{"formula": "cubic Pd", "sg": "Fm-3m", "case": "dilute Sc impurity", "xc": "ML-r2SCAN", "heat of solution from its element [eV]": -3.7}